Machine-learning estimates for materials that may not exist

- amorphous Sb38Al33Ta29 oxide: ML-r²SCAN+rVV10 (remark: a learned potential made the glass) volumetric mass density 5.80 g/cm^3
- ordered Ga$_{0.5}$Al$_{1.5}$Te$_3$ (P-1): ML-r²SCAN+rVV10 average LTC at 300 K excluding isotope scattering, from r2SCAN Boltzmann transport calculations 1.82 W/m·K
- amorphous zirconium tantalum potassium oxide (Ta/(Zr+Ta+K) = 0.38, K/(Zr+Ta+K) = 0.22): ML-r²SCAN+rVV10 (remark: a learned potential made the glass) tensile modulus 83 GPa
- Ba$_2$SrB$_{18}$ (P4/mmm): ML-r²SCAN plasma frequency ω$_p$ 1.95 eV
- K$_{0.5}$Ag$_{0.5}$NbO$_3$/NaSbO$_3$ heterostructure on SrTiO$_3$(001): an ML model of a dielectric-dependent hybrid + SOC (remark: this method failed a lab check) band offset VBM(K$_{0.5}$Ag$_{0.5}$NbO$_3$) − VBM(NaSbO$_3$) 1.30 eV
- Al$_6$SnGe$_2$Se$_4$O$_8$ (P-1): ML-r²SCAN incompressibility 39.4 GPa
- NaCuH$_4$Pd$_2$ (Amm2), (111) surface plane: ML-RPBE RPBE ΔE$_{ads}$(*O) 0.48 eV
- amorphous tin gallium calcium oxide (Ga/(Sn+Ga+Ca) = 0.19, Ca/(Sn+Ga+Ca) = 0.1): ML-r²SCAN+rVV10 (remark: a learned potential made the glass) tensile modulus 123 GPa
- TiP/InAs (001) Schottky contact: ML-r²SCAN interface energy 1.12 J/m^2
- C19H20O (Cmc21), Bi on O's site: ML-DD-RSH-CAM (remark: further charges may be stable) (+/0) CTL above the VBM 1.86 eV
- amorphous Si0.6Zn0.4O1.6 on monolayer WS2: ML-r²SCAN with hybrid band edges (remark: a learned potential made the glass; this method failed a lab check) electron barrier height 1.48 eV
- cubic Ge (100) on top of orthorhombic YCuS$_2$ (100): ML-r²SCAN+rVV10 with HSE06 band edges band offset VBM(Ge) − VBM(YCuS$_2$) 1.78 eV
- Ia-3 Lu2O3(110) on Fd-3m ZnAl2O4(110): ML-r²SCAN+rVV10 with HSE06 band edges band offset VBM(Lu$_2$O$_3$) − VBM(ZnAl$_2$O$_4$) 0.47 eV
- amorphous S-Se (38 at.% Se, balance S): ML-r²SCAN with HSE06's shift (remark: a learned potential made the glass; this method failed a lab check) estimated E$_{Tauc}$ 2.00 eV
- PbSnO3/BaHf0.25Sn0.75O3 on SrSn0.25Ti0.75O3(001): an ML model of a dielectric-dependent hybrid + SOC (remark: this method failed a lab check) band offset CBM(BaHf$_{0.25}$Sn$_{0.75}$O$_3$) − CBM(PbSnO$_3$) 0.82 eV
- P63/mmc YCuO2(11-20) on P63mc GaN(11-20): ML-r²SCAN+rVV10 (remark: this method failed a lab check) work of separation 1.47 J/m^2
- Hg$_{0.25}$Cd$_{0.75}$Se/In$_{0.25}$Ga$_{0.75}$As$_{0.4375}$Sb$_{0.5625}$ heterostructure on AlAs$_{0.375}$Sb$_{0.625}$(001): ML-HSE06 + SOC (remark: this method failed a lab check) band offset VBM(Hg$_{0.25}$Cd$_{0.75}$Se) − VBM(In$_{0.25}$Ga$_{0.75}$As$_{0.4375}$Sb$_{0.5625}$) -0.97 eV
- TlAgCd$_2$Te$_4$ (I-4): ML-r²SCAN incompressibility 39.3 GPa
- ordered ZnTe$_{0.5}$S$_{0.5}$ (Cm), copper substituting for zinc: ML-HSE (remark: further charges may be stable) acceptor ionization energy (0/−) 0.36 eV
- SrLa2Te4 (Imma), at 300 K: ML-r²SCAN+rVV10 lattice thermal conductivity κ$_{pure}$ of isotopically pure material 2.25 W/m·K
- Y2Au4In3 (P-3m1), neutral Y vacancy, Y-rich: ML-r²SCAN formation enthalpy 2.55 eV
- TiTe4 (P4/ncc), neutral Te vacancy, Te-rich: ML-r²SCAN+rVV10 formation enthalpy 1.06 eV
- AgZnF$_7$ (Imma): ML-r²SCAN+rVV10 heat of formation -1.43 eV atom⁻¹
- Pn-3m SiC2N4(110) on P21/m TiS3(001): ML-r²SCAN+rVV10 (remark: this method failed a lab check) work of separation 0.12 J/m^2
- Zn$_{0.8125}$Cd$_{0.0625}$Mg$_{0.125}$Te/In$_{0.0625}$Ga$_{0.9375}$Sb heterostructure on GaSb(110): ML-HSE06 + SOC (remark: this method failed a lab check) band offset CBM(In$_{0.0625}$Ga$_{0.9375}$Sb) − CBM(Zn$_{0.8125}$Cd$_{0.0625}$Mg$_{0.125}$Te) -0.62 eV
- Ag (111) on top of Si$_2$N$_2$O (110): ML-r²SCAN+rVV10 with HSE06 band edges Schottky barrier Φ$_n$ 4.32 eV
- cubic BaSnO$_3$ (110) on top of trigonal Ba$_3$MgNb$_2$O$_9$ (01-11), coincidence cell 3: ML-r²SCAN+rVV10 with HSE06 band edges band offset VBM(BaSnO$_3$) − VBM(Ba$_3$MgNb$_2$O$_9$) -0.24 eV
- amorphous Sr$_{0.9}$Ba$_{0.1}$O$_{0.86}$N$_{0.1}$/InAs: ML-r²SCAN with hybrid band edges (remark: a learned potential made the glass; this method failed a lab check) electron barrier height 1.93 eV
- cubic AgI (110) on a monoclinic HfS$_3$ (001) substrate: ML-r²SCAN+rVV10 (remark: this method failed a lab check) work of separation 0.17 J/m^2
- amorphous Te-Ag-S (20 at.% Ag and 7 at.% S, balance Te): ML-r²SCAN+rVV10 (remark: a learned potential made the glass) tensile modulus 27.8 GPa
- orthorhombic AlGaN$_2$ (010) [wurtzite (10-10)] on top of tetragonal BaTiO$_3$ (100): ML-r²SCAN+rVV10 with HSE06 band edges band offset VBM(AlGaN$_2$) − VBM(BaTiO$_3$) 0.80 eV
- FeCoAl (P4/mmm): ML-r²SCAN plasma frequency ω$_p$ 5.46 eV